A fitted model's guesses for real and hypothetical materials (not first-principles results):

| Formula | Space group | Case | Functional | Remark | Result |
|---|---|---|---|---|---|
| ML ZrS3 supported on Rh (111) | - | - | ML-r2SCAN+rVV10 | - | unrelaxed work of separation W_sep 2.56 J/m2 |
| SnO2–ZrO2–Bi2O3 glass (81.9 mol% SnO2, 11.7 mol% ZrO2, 6.4 mol% Bi2O3) | - | - | ML-r2SCAN | a learned potential made the glass | total dielectric constant (electronic + ionic) 16.5 |
| inverse perovskite Ba3SiO | - | barium vacancy (VBa) | an ML model of the study of a defect (r2SCAN+rVV10, against HSE06's band edges) | further charges may be stable | defect formation energy E_f (EF at midgap, most favorable chemical potentials) 1.30 eV |
| MgBi2 | Fddd | Bi and Mg on each other's sites, charge: 0 | ML-r2SCAN | - | site-exchange energy for two neighboring atoms 1.40 eV |
| Ba2AgBi | No. 225 | calculated at 300 K | ML-r2SCAN+rVV10 | - | lattice contribution to thermal conductivity in the isotopically pure limit 0.86 W/(m·K) |
| Ba0.5Ca0.5HfO3/LaScO3 on LaInO3(001) | - | - | an ML model of a dielectric-dependent hybrid + spin-orbit coupling | this method failed a lab check | Ev(Ba0.5Ca0.5HfO3) - Ev(LaScO3) -0.53 eV |
| Au2Ga contact on GaAs (001) | - | - | ML-r2SCAN with HSE06 band edges | this method failed a lab check | electron Schottky barrier 0.83 eV |
| W79Al4B17 glass (at.%) | - | - | ML-r2SCAN | a learned potential made the glass | mass density ρm 16.63 g/cm³ |